Estimated by a model fitted to DFT

wurtzite GaN (P63mc), Hf atom occupying a Ga site paired with a F interstitial by ML-HSE06 (remark: shallow levels aren't counted) -> +2/+1 thermodynamic level (from VBM) 0.21 eV
monoclinic HfO2, Li_Hf substitutional defect and Sc occupying one Hf site side by side by ML-HSE06 (remark: shallow levels aren't counted) -> transition level for 0/-1 relative to the VBM 1.01 eV